Surrogate-model predictions for real and hypothetical materials (not simulated directly)

With ML-r2SCAN meta-GGA, we obtain for Mg8PtZn2 in #12 a wavelength of the reflectance dip of 662 nm.